* amorphous Ge18Si17Al42S23: ML-r2SCAN+rVV10 (remark: a learned potential made the glass) Young's modulus 80 GPa
* Si$_{0.39}$C$_{0.61}$:H glass (18 at.% H, 2.660 g/cc): ML-r2SCAN+rVV10 (remark: a learned potential made the glass) Young's modulus 264 GPa
* Si$_{33.6}$Zr$_{4.6}$O$_{32.8}$N$_{29.1}$ glass: ML-r2SCAN+rVV10 (remark: a learned potential made the glass) Young's modulus 148 GPa
* non-crystalline Ni-P (26 at.% P, balance Ni): ML-r2SCAN (remark: a learned potential made the glass; the modulus is about 15% above a fully relaxed glass's) Young's modulus 121 GPa
* Zr$_{24.4}$Sc$_{7.6}$Hf$_{4.4}$O$_{52.8}$N$_{10.8}$ glass: ML-r2SCAN+rVV10 (remark: a learned potential made the glass) Young's modulus 146 GPa
* non-crystalline W-Hf-Fe (18 at.% Hf and 4 at.% Fe, balance W): ML-r2SCAN (remark: a learned potential made the glass; the modulus is about 15% above a fully relaxed glass's) Young's modulus 179 GPa
* aluminum hafnium tantalum oxide glass (Al$_{0.41}$Hf$_{0.38}$Ta$_{0.21}$O$_{1.9}$): ML-r2SCAN+rVV10 (remark: a learned potential made the glass) Young's modulus 138 GPa
* S-Se-Ga-Si glass (31 at.% Se, 26 at.% Ga and 11 at.% Si, balance S): ML-r2SCAN+rVV10 (remark: a learned potential made the glass) Young's modulus 28.4 GPa
* Si-N-Ni glass (38 at.% N and 12 at.% Ni, balance Si, 2.763 g/cc): ML-r2SCAN+rVV10 (remark: a learned potential made the glass) Young's modulus 196 GPa
* barium titanium oxide glass (Ba$_{0.64}$Ti$_{0.36}$O$_{1.36}$): ML-r2SCAN+rVV10 (remark: a learned potential made the glass) Young's modulus 49.0 GPa
* tantalum titanium hafnium oxide glass (Ta$_{0.56}$Ti$_{0.29}$Hf$_{0.15}$O$_{2.28}$): ML-r2SCAN+rVV10 (remark: a learned potential made the glass) Young's modulus 104 GPa
* amorphous Al85Fe15 oxide: ML-r2SCAN+rVV10 (remark: a learned potential made the glass) Young's modulus 154 GPa
* amorphous In13Ge8Sn7Se72: ML-r2SCAN+rVV10 (remark: a learned potential made the glass) Young's modulus 21.1 GPa
* amorphous Hf70La30 oxynitride with 68% N: ML-r2SCAN+rVV10 (remark: a learned potential made the glass) Young's modulus 123 GPa
* Se-Te-Ge glass (17 at.% Te and 3 at.% Ge, balance Se): ML-r2SCAN+rVV10 (remark: a learned potential made the glass) Young's modulus 13.4 GPa
* amorphous (Ta₂O₅)₀.₄₈₃(Al₂O₃)₀.₂₁₂(HfO₂)₀.₃₀₅: ML-r2SCAN+rVV10 (remark: a learned potential made the glass) Young's modulus 108 GPa
* Zr-Ba-O glass (cation ratio Zr:Ba = 77:23): ML-r2SCAN+rVV10 (remark: a learned potential made the glass) Young's modulus 99 GPa
* non-crystalline Y-Ni-Ga-Zr (19 at.% Ni, 19 at.% Ga and 6 at.% Zr, balance Y): ML-r2SCAN (remark: a learned potential made the glass; the modulus is about 15% above a fully relaxed glass's) Young's modulus 51.5 GPa
* W$_{3}$Si$_{2}$ glass (3.097 g/cc): ML-r2SCAN+rVV10 (remark: a learned potential made the glass) Young's modulus 330 GPa
* amorphous C57Si24N19 at 2.701 g/cm³: ML-r2SCAN+rVV10 (remark: a learned potential made the glass) Young's modulus 260 GPa
* amorphous Ge26Sb15Se38Te21: ML-r2SCAN+rVV10 (remark: a learned potential made the glass) Young's modulus 20.9 GPa
* Si-Na-O glass (cation ratio Si:Na = 96:4): ML-r2SCAN+rVV10 (remark: a learned potential made the glass) Young's modulus 67 GPa
* S-Ge-As glass (36 at.% Ge and 7 at.% As, balance S): ML-r2SCAN+rVV10 (remark: a learned potential made the glass) Young's modulus 22.9 GPa
* aluminum boron calcium oxide glass (Al$_{0.45}$B$_{0.42}$Ca$_{0.13}$O$_{1.435}$): ML-r2SCAN+rVV10 (remark: a learned potential made the glass) Young's modulus 80 GPa